crystal; space group; system; theory; remark; result
Ni3 O4 Zn1; P-43m; O vacancy defect (VO), in the growth regime where the defect forms most readily; ML-r²SCAN with HSE06 band edges; further charges may be stable; formation energy for EF in the middle of the band gap 1.31 eV
Ag1 K2 Ta1 Te4; Fddd; Ta antisite on the Ag site (TaAg), in the growth regime where the defect forms most readily; ML-r²SCAN+rVV10 with HSE06 band edges; further charges may be stable; formation energy for EF in the middle of the band gap 2.14 eV
O4 Si1 Zn2; Pbca; H interstitial (H(i)); an ML model of the study of a defect (r²SCAN, against HSE06's band edges); further charges may be stable; defect formation energy at mid-gap under the most favorable growth conditions 0.34 eV
wurtz-stannite Cu2MgSiS4; -; N interstitial (N(i)); an ML model of the study of a defect (r²SCAN, against HSE06's band edges); further charges may be stable; defect formation energy at mid-gap under the most favorable growth conditions 3.36 eV
B2 O3; Cmc2_1; W incorporated on the O sublattice (WO), in the growth regime where the defect forms most readily; ML-r²SCAN with HSE06 band edges; further charges may be stable; formation energy for EF in the middle of the band gap 6.37 eV
InGa2Te3; C2/m; O on Te's site, in the growth that favours it most; ML-r²SCAN+rVV10 with HSE06 band edges; further charges may be stable; formation energy for EF in the middle of the band gap 1.32 eV
Tm2Zr2S7; Fd-3m; interstitial S, in the growth that favours it most; ML-r²SCAN with HSE06 band edges; further charges may be stable; formation energy for EF in the middle of the band gap 1.05 eV
SiSe2; Ibam; Zn on Si's site, in the growth that favours it most; ML-r²SCAN+rVV10 with HSE06 band edges; further charges may be stable; formation energy for EF in the middle of the band gap 1.37 eV
Mg2 P2 Zn1; P3m1; H interstitial (H(i)), in the growth regime where the defect forms most readily; ML-r²SCAN with HSE06 band edges; further charges may be stable; formation energy for EF in the middle of the band gap 1.59 eV
RbTaS3; Pnma; Rb vacancy, in the growth that favours it most; ML-r²SCAN with HSE06 band edges; further charges may be stable; formation energy for EF in the middle of the band gap 0.78 eV
As2 K1 O8 P1; P3; Sr incorporated on the K sublattice (SrK), in the growth regime where the defect forms most readily; ML-r²SCAN with HSE06 band edges; further charges may be stable; formation energy for EF in the middle of the band gap 0.51 eV
Mo1 Se2; P6_3/mmc; Bi incorporated on the Mo sublattice (BiMo), in the growth regime where the defect forms most readily; ML-r²SCAN+rVV10 with HSE06 band edges; further charges may be stable; formation energy for EF in the middle of the band gap 3.30 eV